crystal; symmetry; case; theory; ionization energy [eV]
RaB3N(11-1) surface; #14; -; ML-DFT (r2SCAN); 2.70
MgZnCd2Cl8(11-20) surface; #185; -; ML-DFT (r2SCAN); 7.74
AgBi2CuO2S2; P-1; (1-10) surface; ML-DFT (r2SCAN); 4.47
ScSbO4(13-1) surface; #14; -; ML-DFT (r2SCAN); 7.67
K3GdV2O8(20-1) surface; #11; -; ML-DFT (r2SCAN); 5.31
K2SrSb2P2O12(001) surface; #4; -; ML-r2SCAN+rVV10; 5.60
Ba2Pd3O8(0001) surface; #166; -; ML-DFT (r2SCAN); 1.95
lithium bismuthide(101) surface; #44; -; ML-r2SCAN+rVV10; 3.35
Cd2Si3Se8(111) surface; #81; -; ML-r2SCAN+rVV10; 5.87
Sc4N2Te2S; C2/m; (31-2) surface; ML-r2SCAN+rVV10; 4.70
Ge3Si7As3Sb7; P-3; (0001) surface; ML-DFT (r2SCAN); 4.77
KBH3(110) surface; #12; -; ML-r2SCAN+rVV10; 5.16